- polar orthorhombic HfO₂ (space group Pca2₁, #29), niobium atom occupying a hafnium lattice site: ML-DD-RSH-CAM (remark: further charges may be stable) charge-state transition level (+1/0) referenced to the VBM 4.1 eV
- Cu2InAlTe4 (space group I-4), Sn on In's site: ML-DD-RSH-CAM (remark: further charges may be stable) charge-state transition level (+1/0) referenced to the VBM 1.0 eV
- orthorhombic K₂AuP (space group Cmcm, #63), samarium atom occupying a gold lattice site: ML-DFT-HSE06 (remark: further charges may be stable; 4f levels left out) charge-state transition level (+1/0) referenced to the VBM 0.9 eV
- orthorhombic Cu₂ZnSiSe₄ (space group Pmn2₁, #31), arsenic atom occupying a silicon lattice site: ML-r2SCAN with HSE06 band edges (remark: further charges may be stable) charge-state transition level (+1/0) referenced to the VBM 0.7 eV
- trigonal AlSiP (space group P3m1, #156), tellurium atom occupying a phosphorus lattice site: ML-DD-RSH-CAM (remark: further charges may be stable) charge-state transition level (+1/0) referenced to the VBM 1.7 eV
- cubic MgZn₇Se₈ (space group F4̄3m, #216), vacant magnesium site: ML-r2SCAN+rVV10 with HSE06 band edges (remark: further charges may be stable) charge-state transition level (+1/0) referenced to the VBM 0.3 eV
- cubic Si₃N₄ (space group Fd3̄m, #227), silicon on the nitrogen site: ML-DFT-HSE06 (remark: further charges may be stable) charge-state transition level (+1/0) referenced to the VBM 3.2 eV
- rhombohedral HgIn₄P₄Se (space group R3m, #160), selenium on the phosphorus site: ML-DFT-HSE06 (remark: further charges may be stable) charge-state transition level (+1/0) referenced to the VBM 1.0 eV
- hexagonal Ba₃(BO₃)P (space group P6₃/mmc, #194), silicon atom occupying a phosphorus lattice site: ML-r2SCAN with HSE06 band edges (remark: further charges may be stable) charge-state transition level (+1/0) referenced to the VBM 0.7 eV
- tetragonal Zn₃CoAl₈O₁₆ (space group P4̄m2, #115), aluminum on the zinc site: ML-DD-RSH-CAM (remark: further charges may be stable) charge-state transition level (+1/0) referenced to the VBM 7.1 eV
- Y2ScAl2In7N12 (space group P4212), Ni on Al's site: ML-DFT-HSE06 (remark: further charges may be stable) charge-state transition level (+1/0) referenced to the VBM 0.1 eV
- monoclinic Mg₂Al₂SnP₃ (space group C2, #5), vacant phosphorus site: ML-r2SCAN with HSE06 band edges (remark: further charges may be stable) charge-state transition level (+1/0) referenced to the VBM 0.9 eV
- tetragonal CuAlCl₄ (space group P4̄2c, #112), interstitial hydrogen atom: ML-DD-RSH-CAM (remark: further charges may be stable) charge-state transition level (+1/0) referenced to the VBM 3.1 eV
- monoclinic ScNbO₄ (space group P2/c, #13), niobium on the scandium site: ML-DFT-HSE06 (remark: further charges may be stable) charge-state transition level (+1/0) referenced to the VBM 4.3 eV
- orthorhombic BaSnS₃ (space group Pnma, #62), gallium atom occupying a barium lattice site: ML-DFT-HSE06 (remark: further charges may be stable) charge-state transition level (+1/0) referenced to the VBM 1.2 eV
- monoclinic Ba₃B₂P₄ (space group C2/c, #15), native boron interstitial: ML-DD-RSH-CAM (remark: further charges may be stable) charge-state transition level (+1/0) referenced to the VBM 1.1 eV
- rhombohedral CdGa₂₅P₂₅S (space group R3, #146), vacant cadmium site: ML-r2SCAN with HSE06 band edges (remark: further charges may be stable) charge-state transition level (+1/0) referenced to the VBM 0.2 eV
- Ba2PbO4 (space group Cmce), interstitial O: ML-r2SCAN with HSE06 band edges (remark: further charges may be stable) charge-state transition level (+1/0) referenced to the VBM 0.9 eV
- LiBe4N3 (space group R-3m), interstitial Li: ML-DFT-HSE06 (remark: further charges may be stable) charge-state transition level (+1/0) referenced to the VBM 4.3 eV
- hexagonal CuScO₂ (space group P6₃/mmc, #194), interstitial hydrogen atom: ML-DFT-HSE06 (remark: further charges may be stable) charge-state transition level (+1/0) referenced to the VBM 1.3 eV
- monoclinic Sn₂TeSe (space group Pm, #6), praseodymium atom occupying a tin lattice site: ML-DFT-HSE06 (remark: further charges may be stable; 4f levels left out) charge-state transition level (+1/0) referenced to the VBM 0.2 eV
- GeS2 (space group P21/c), V on Ge's site: ML-r2SCAN+rVV10 with HSE06 band edges (remark: further charges may be stable) charge-state transition level (+1/0) referenced to the VBM 0.9 eV
- orthorhombic Sr₃In₂P₄ (space group Pnnm, #58), tin atom occupying an indium lattice site: ML-r2SCAN+rVV10 with HSE06 band edges (remark: further charges may be stable) charge-state transition level (+1/0) referenced to the VBM 1.3 eV
- cubic BeTe (space group F4̄3m, #216), fluorine atom occupying a tellurium lattice site: ML-DFT-HSE06 (remark: further charges may be stable) charge-state transition level (+1/0) referenced to the VBM 1.8 eV
- hexagonal CsCdBr₃, selenium atom occupying a bromine lattice site: ML-r2SCAN+rVV10 with HSE06 band edges (remark: further charges may be stable) charge-state transition level (+1/0) referenced to the VBM 1.4 eV
- orthorhombic In₂W₃O₁₂, native oxygen interstitial: ML-r2SCAN with HSE06 band edges (remark: further charges may be stable) charge-state transition level (+1/0) referenced to the VBM 1.1 eV
- Ag2SeO3 (space group P21/c), F on O's site: ML-DFT-HSE06 (remark: further charges may be stable) charge-state transition level (+1/0) referenced to the VBM 1.9 eV
- monoclinic SiS₂ (space group P2₁/c, #14), chlorine atom occupying a sulfur lattice site: ML-DFT-HSE06 (remark: further charges may be stable) charge-state transition level (+1/0) referenced to the VBM 2.5 eV
- trigonal SnSeS (space group P3m1, #156), phosphorus atom occupying a tin lattice site: ML-DFT-HSE06 (remark: further charges may be stable) charge-state transition level (+1/0) referenced to the VBM 1.2 eV
- tetragonal DyGa₂O₄I (space group P4/mmm, #123), vacant iodine site: ML-r2SCAN with HSE06 band edges (remark: further charges may be stable; 4f levels left out) charge-state transition level (+1/0) referenced to the VBM 2.3 eV
- monoclinic Ag₃PO₃S (space group P2₁/m, #11), interstitial hydrogen atom: ML-r2SCAN with HSE06 band edges (remark: further charges may be stable) charge-state transition level (+1/0) referenced to the VBM 1.8 eV
- rhombohedral BiInSe₃ (space group R3m, #160), interstitial hydrogen atom: ML-r2SCAN+rVV10 with HSE06 band edges (remark: further charges may be stable) charge-state transition level (+1/0) referenced to the VBM 1.2 eV